Machine-learning estimates, not calculations

ML-predicted HSE06 run on monoclinic HfO2 in P21/c, substitutional Cd on the Hf site as a nearest neighbour of one Li atom in an interstitial position (remark: shallow levels aren't counted) finished: ε(+1/0) referenced to the valence band edge = 0.83 eV